Estimates for ideal, clean interfaces

MgB2(10-11) on top of Y5Ge3(10-10) by surrogate r²SCAN+rVV10 => work of separation 2.78 J/m²